# ML estimates for known or invented materials (not simulated directly)

| compound | space group | method | r2SCAN electronic dielectric constant |
|---|---|---|---|
| InGaSb6Se12 | P31m | ML-r2SCAN | 14.1 |